Estimates, from a fitted model

# ML-estimated formation enthalpy [eV per atom]; ML-estimated melting point T_m [K]; ML-estimated coefficient of thermal conductivity [W/(cm K)]; ML-estimated bulk modulus [GPa]; ML-estimated highest optical phonon frequency [meV]
Na2Dy8TeC8, -0.61 1967 0.075 87 108
LiSn2 (C2/m, no. 12), -0.26 661 0.234 38.6 29.0
K5MnSb3O12, -1.88 1294 0.0185 66 96.4
TbNiO2.8196B0.1484 (Pnma, no. 62), -2.73 1978 0.0294 179 106
Cu3AsO4, -0.92 1100 0.0302 87 94.5
Al2Pd, -0.65 1518 1.00 123 37.8
La2MnO3, -3.12 2116 0.0364 112 58.8
YbF2, -4.04 1670 0.0272 84 40.3
BeHgOBr, -1.50 866 0.0172 36.9 124
H4Br2O3, -0.45 270 0.0149 11.1 322
Sc2BPO7, -3.28 1749 0.056 147 171
CrCo2Si, -0.35 1768 0.201 228 40.7
Zr7O13, -3.81 2895 0.086 175 91.5
CsAuF4 (P21/c), -1.88 629 0.0089 17.5 70.6
Tb2Se3, -2.11 1941 0.0136 75 26.2
ZnCd2I6, -0.71 695 0.0066 15.6 22.1
Ag5InO4, -0.56 1096 0.0158 88 66.8
EuMgF5, -3.97 1283 0.0318 72 71.1
AgIO2F2, -0.85 515 0.00429 27.4 88.3
Mg24Nb5 (I-43m, no. 217), 0.02 984 0.224 56 40.0
Ni5B3O9F, -1.93 1708 0.052 155 158
Rb2YAu2Br11, -1.15 604 0.00379 11.9 32.1
MnV8, -0.06 1932 0.263 169 38.4
Cl7Pd3, -0.60 572 0.0422 17.6 45.5
Tb2Tc2O7, -2.77 2119 0.0327 185 92.6
La4Gd3, -0.05 1234 0.070 30.3 14.7
DyO2, -3.36 2452 0.052 177 97.0
ZnSbBr5, -0.83 504 0.0057 12.3 29.3
GdNi3B2, -0.49 1737 0.271 174 73.8
Mg3Se2I2, -1.40 1192 0.0147 29.4 41.2
Cu2SiO4, -1.79 1477 0.054 96 118
Al2ZnF8 (P-3m1, no. 164), -3.52 1052 0.051 78 87.3